Estimated by a model fitted to DFT

{"compound": "SiC(10−10) (4H structure)/Cu(111) interface", "method": "ML-estimated r2SCAN+rVV10", "remark": "this method failed its lab check", "work of separation [J/m²]": 2.86}
{"compound": "tetragonal In(101) on top of trigonal MgBr2(0001)", "method": "ML-estimated r2SCAN+rVV10", "remark": "this method failed a lab check: work of separation", "work of separation [J/m²]": 0.22}
{"compound": "cubic V3Si(100) on top of SnSe(010) (Cmcm)", "method": "ML-estimated r2SCAN+rVV10", "remark": "this method failed a lab check: work of separation", "work of separation [J/m²]": 2.07}
{"compound": "P-3m1 HfS2(0001) on P21/c PrCuS2(001)", "method": "ML-estimated r2SCAN+rVV10", "work of separation [J/m²]": 0.32}
{"compound": "hexagonal NbN(10-10) on top of hexagonal Ti2InN(10-10)", "method": "ML-estimated r2SCAN+rVV10", "work of separation [J/m²]": 2.23}
{"compound": "cubic NbRh3(110) on top of cubic MgAl2O4(110)", "method": "ML-estimated r2SCAN+rVV10", "remark": "this method failed a lab check: work of separation", "work of separation [J/m²]": 2.11}
{"compound": "cubic PaN(100) on top of hexagonal Pt2Ge(10-10)", "method": "ML-estimated r2SCAN+rVV10", "work of separation [J/m²]": 3.48}
{"compound": "monoclinic AlGa3N4(010) [wurtzite (11-20)] on top of orthorhombic BiGaO3(010)", "method": "ML-estimated r2SCAN+rVV10", "work of separation [J/m²]": 1.13}